CaZn<sub>2</sub>Fe<sub>3</sub>F<sub>18</sub> in P2, no. 3
functional: ML-r2SCAN+U
average electron effective mass: 8 m_e

Ba2GdNbO6 in I4/m
functional: ML-r²SCAN
average electron effective mass: 0.7 m_e

MgSc3V3Fe2O12 in P21
functional: ML-r2SCAN+U
average electron effective mass: 17 m_e

Na<sub>3</sub>VN<sub>2</sub>Cl<sub>12</sub>F<sub>6</sub> in P2/m, no. 10
functional: ML-r²SCAN
average electron effective mass: 6 m_e

Gd<sub>2</sub>MgGeO<sub>6</sub> in P2<sub>1</sub>/c, no. 14
functional: ML-r²SCAN
average electron effective mass: 5 m_e

AlSiS3 in R-3
functional: ML-HSE06 with spin-orbit coupling where it matters, over all directions
average electron effective mass: 0.5 m_e

LaHO2 in P63/mmc
functional: ML-r²SCAN
average electron effective mass: 0.8 m_e

Cu<sub>3</sub>TaTe<sub>3</sub>Se in R3m, no. 160
functional: ML-r2SCAN+rVV10
average electron effective mass: 1.0 m_e

BeSiB<sub>2</sub>P<sub>4</sub> in I-4, no. 82
functional: ML-r²SCAN
average electron effective mass: 0.3 m_e

RbAlTi<sub>3</sub>O<sub>8</sub> in Cm, no. 8
functional: ML-r²SCAN
average electron effective mass: 4 m_e

K<sub>2</sub>Li<sub>2</sub>ThSe<sub>4</sub> in C2/c, no. 15
functional: ML-r2SCAN+rVV10
average electron effective mass: 1.0 m_e

RaAl<sub>4</sub>Se<sub>7</sub> in Cc, no. 9
functional: ML-r2SCAN, without spin-orbit coupling, over all directions
average electron effective mass: 0.3 m_e

Ba2SrCaPt4O12 in P-1
functional: ML-r²SCAN
average electron effective mass: 3 m_e

MnIn24As7Te24 in P1
functional: ML-r2SCAN+rVV10
average electron effective mass: 0.4 m_e

LiB3O3(OH)4 in C2/c
functional: ML-r²SCAN
average electron effective mass: 0.6 m_e

molybdenum dinitride in P6<sub>4</sub>22, no. 181
functional: ML-r2SCAN, without spin-orbit coupling, over all directions
average electron effective mass: 0.3 m_e

Sr3Ca3Ti4O16 in P212121
functional: ML-r²SCAN
average electron effective mass: 6 m_e

C<sub>19</sub>H<sub>15</sub>O<sub>2</sub>P in P-1, no. 2
functional: ML-r2SCAN+rVV10
average electron effective mass: 7 m_e

AgScTe<sub>2</sub> in P-42<sub>1</sub>m, no. 113
functional: ML-r²SCAN
average electron effective mass: 0.8 m_e

Sr<sub>4</sub>Sn<sub>8</sub>Ge<sub>3</sub>S<sub>15</sub> in I4, no. 79
functional: ML-r2SCAN+rVV10, without spin-orbit coupling, over all directions
average electron effective mass: 0.4 m_e

SrTeO<sub>3</sub>·H<sub>2</sub>O in P2<sub>1</sub>/c, no. 14
functional: ML-r2SCAN+rVV10
average electron effective mass: 1.8 m_e

Na<sub>2</sub>Ca<sub>4</sub>Sc<sub>2</sub>H<sub>2</sub>O<sub>7</sub> in I-4, no. 82
functional: ML-r²SCAN
average electron effective mass: 2.6 m_e

Y<sub>6</sub>Cr<sub>2</sub>O<sub>15</sub> in Ccc2, no. 37
functional: ML-r²SCAN
average electron effective mass: 18 m_e

cadmium metavanadate in P2<sub>1</sub>, no. 4
functional: ML-r²SCAN
average electron effective mass: 5 m_e